Surrogate-model predictions

Calculations on Fm-3m copper(111) covered by R32 nickel subsulfide (10-11) with estimated r2SCAN+rVV10 yield an ideal work of separation of 1.9 J/m^2.
With estimated r2SCAN+rVV10, we obtain for Pm-3m LiTl(100) covered by P6/mmm yttrium diboride (10-11) an ideal work of separation of 1.7 J/m^2.
With estimated r2SCAN+rVV10, we obtain for Pnma SrCaGe(001) covered by P4_12_12 silica(101) an ideal work of separation of 2.9 J/m^2.
With estimated r2SCAN+rVV10, we obtain for Pm-3m LaCd(100) covered by P6/mmm vanadium diboride (10-11) an ideal work of separation of 2.9 J/m^2.
Calculations on F-43m indium phosphide (111)A covered by I4/mcm Ta2Ni(110) with estimated r2SCAN+rVV10 (remark: this method failed a lab check: work of separation) yield an ideal work of separation of 3.3 J/m^2.
With estimated r2SCAN+rVV10, we obtain for P6_3/mmc titanium aluminum carbide 312 (0001) covered by P6_3/mmc titanium(0001) an ideal work of separation of 4.4 J/m^2.
Calculations on Fd-3m bismuth iridate (100) covered by Fm-3m LaMg3(100) with estimated r2SCAN+rVV10 yield an ideal work of separation of 3.8 J/m^2.
With estimated r2SCAN+rVV10, we obtain for I4/mcm dimolybdenum boride (101) covered by Pnnm platinum digermanide (010) an ideal work of separation of 3.3 J/m^2.
Calculations on P63/mmc Ti2GaC(0001) on Fm-3m Mg2Si(111) with estimated r2SCAN+rVV10 (remark: this method failed a lab check: work of separation) yield an ideal work of separation of 2.3 J/m^2.
Calculations on Cmce BaB2Se6(001) covered by Fm-3m scandium monosulfide (100) with estimated r2SCAN+rVV10 (remark: this method failed a lab check: work of separation) yield an ideal work of separation of 0.5 J/m^2.
With estimated r2SCAN+rVV10, we obtain for Pn-3m Ag2O(100) on Aea2 Si2CN4(100) an ideal work of separation of 1.7 J/m^2.
Calculations on P6/mmm YCu5(0001) covered by P6/mmm tantalum diboride (10-11) with estimated r2SCAN+rVV10 yield an ideal work of separation of 3.3 J/m^2.
Calculations on rhenium(0001) on top of TiO2-terminated strontium titanate (001) with estimated r2SCAN+rVV10 (remark: this method failed a lab check: a work of adhesion's change between two substrates) yield an ideal work of separation of 1.7 J/m^2.
Calculations on P-3m1 magnesium iodide (01-11) covered by Fddd titanium digermanide (111) with estimated r2SCAN+rVV10 (remark: this method failed a lab check: work of separation) yield an ideal work of separation of 0.3 J/m^2.
With estimated r2SCAN+rVV10, we obtain for Fd-3m lanthanum hafnate (110) covered by Pnma Ir2Si(001) (remark: this method failed a lab check: work of separation) an ideal work of separation of 1.2 J/m^2.
Calculations on I4/mmm TiAl3(001) on Pm-3m TmIn3(110) with estimated r2SCAN+rVV10 yield an ideal work of separation of 2.2 J/m^2.
Calculations on Pm-3n Nb3Pt(100) covered by P-31m ditantalum nitride (10-10) with estimated r2SCAN+rVV10 yield an ideal work of separation of 5.4 J/m^2.
Calculations on P6_3/mmc AuSn(0001) covered by P6_3/mmc ZrNi3(0001) with estimated r2SCAN+rVV10 yield an ideal work of separation of 2.9 J/m^2.
Calculations on R-3 zinc metagermanate (0001) covered by P6/mmm YGa2(11-20) with estimated r2SCAN+rVV10 (remark: this method failed a lab check: work of separation) yield an ideal work of separation of 1.5 J/m^2.
Calculations on lanthanum(001) on top of niobium pentoxide (100) with estimated r2SCAN+rVV10 (remark: this method failed a lab check: a work of adhesion's change between two substrates) yield an ideal work of separation of 2.6 J/m^2.
Calculations on P2/c zinc tungstate (110) covered by P-42_1m barium trisulfide (100) with estimated r2SCAN+rVV10 yield an ideal work of separation of 1 J/m^2.
With estimated r2SCAN+rVV10, we obtain for Fd-3m YIr2(100) on P63/mmc Ti(0001) an ideal work of separation of 5.1 J/m^2.
With estimated r2SCAN+rVV10, we obtain for I4_1/amd dimolybdenum nitride (001) covered by Pnma iron monoboride (110) an ideal work of separation of 3.5 J/m^2.
Calculations on P4/mmm Ba2Nb5O9(001) on P63/mmc Ti(10-10) with estimated r2SCAN+rVV10 yield an ideal work of separation of 3.1 J/m^2.